Surrogate-model predictions

monoclinic HfO2 (P21/c), Cu_i defect in the first coordination shell of the W-on-Hf substitution by surrogate HSE06 (remark: shallow levels aren't counted) → +3/+2 level below the conduction band minimum 3.1 eV
rutile SnO2 (P42/mnm), indium on the tin site next to an In_Sn substitution by estimated HSE06 (remark: shallow levels aren't counted) → distance of the +1/0 level below the conduction band 2.71 eV
rock-salt MgO, C on O's site next to Ge on Mg's site by ML-HSE06 (remark: shallow levels aren't counted) → +1/0 thermodynamic level below the CBM 3.43 eV
diamond-cubic Ge, Fe at an interstitial site directly beside C substituting for Ge by estimated HSE06 (remark: shallow levels aren't counted) → CBM-referenced depth of ε(+1/0) 0.28 eV
zinc-blende ZnSe, H atom at an interstitial site beside a W atom occupying a Zn site by ML-predicted HSE06 (remark: shallow levels aren't counted) → +1/0 transition level relative to the CBM (downward) 0.67 eV
wurtzite BeO, Ba on Be's site next to interstitial Li by ML-predicted HSE06 (remark: shallow levels aren't counted) → ε(+3/+2) measured down from the conduction band edge 9.53 eV
silicon, Pt_Si-Fe_i complex by surrogate HSE06 (remark: shallow levels aren't counted) → transition level below conduction band (+1/0) 0.68 eV
wurtzite AlN (P63mc), nearest-neighbor pair of Zn replacing an Al atom and a W atom occupying an Al site by ML-estimated HSE06 (remark: shallow levels aren't counted) → transition level below conduction band (+1/0) 2.6 eV